Estimated by a model fitted to DFT

| crystal | space group | case | functional | remark | result |
|---|---|---|---|---|---|
| zinc oxide | - | Cr in an interstitial position paired with substitutional Mn on the Zn site | ML-predicted HSE06 | - | Eb for neutral pair from neutral constituents (isolated defects minus complex) 0.53 eV |
| titanium dioxide | I4_1/amd | Zn–vacancy pair moving on the Ti sublattice, anatase, 6- charge state | estimated r2SCAN | - | migration barrier 2.07 eV |
| α-quartz SiO2 | P3221 | Cu on Si's site next to Ge on Si's site | estimated HSE06 | shallow levels aren't counted | (1−/2−) CTL above the VBM 3.49 eV |
| silicon | - | substitutional S impurity paired with a substitutional B impurity | surrogate HSE06 | - | Eb for (B_Si-S_Si)^0 from B_Si^1- + S_Si^1+ (isolated defects minus complex) 0.5 eV |
| sapphire (alumina) | - | interstitial Al paired with substitutional Ge on the Al site | estimated HSE06 | - | Eb for neutral pair from neutral constituents (isolated defects minus complex) 5.71 eV |
| zinc-blende GaAs | F-43m | Se on As's site next to interstitial Li | surrogate HSE06 | - | Eb for (Se_As-Li_i)^2+ from Se_As^1+ + Li_i^1+ (isolated defects minus complex) -0.42 eV |
| IGZO | P2/m | substitutional Ta on the Zn site paired with substitutional B on the Zn site, an ordered alloy | ML-estimated HSE06 | - | Eb for (B_Zn-Ta_Zn)^2+ from B_Zn^1+ + Ta_Zn^1+ (isolated defects minus complex) 0.04 eV |
| ZnTe | F-43m | Mg on Zn's site next to Na on Zn's site | estimated HSE06 | shallow levels aren't counted | (0/1−) CTL above the VBM 0.03 eV |
| molybdenite (molybdenum disulfide) | P6_3/mmc | Li in an interstitial position paired with substitutional K on the Mo site | ML-HSE06 | shallow levels aren't counted | (0/1−) CTL below the CBM 0.98 eV |
| antiferrodistortive strontium titanate | - | substitutional La on the Sr site paired with substitutional C on the O site | ML-HSE06 | shallow levels aren't counted | (1+/1−) CTL above the VBM 2.69 eV |
| ordered Hf0.5Zr0.5O2 | Pc | substitutional Mn on the Hf site paired with substitutional Be on the Hf site, an ordered alloy | ML-predicted HSE06 | shallow levels aren't counted | (4−/5−) CTL below the CBM 0.56 eV |
| hexagonal lanthanum oxide | - | substitutional Si on the La site paired with substitutional Li on the La site | surrogate HSE06 | - | Eb for (Li_La-Si_La)^1+ from Li_La^0 + Si_La^1+ (isolated defects minus complex) 0.62 eV |
| indium oxide | Ia-3 | diffusion of interstitial Br, bixbyite, 3+ charge state | surrogate HSE06 | - | migration barrier 1.53 eV |
| zinc-blende Si0.5Ge0.5 | - | C in an interstitial position paired with substitutional S on the Si site, an ordered alloy | ML-predicted HSE06 | - | Eb for (S_Si-C_i)^0 from S_Si^0 + C_i^0 (isolated defects minus complex) 1.94 eV |
| tantalum nitride | P-6m2 | Ga–vacancy pair moving on the N sublattice, WC-type | ML-estimated r2SCAN | - | migration barrier 4.43 eV |
| SiC | P63mc | Na migration by the vacancy mechanism, 4H, on Si's site, paired with a vacancy of Si, charge +1 | ML-r2SCAN | - | migration barrier 4.44 eV |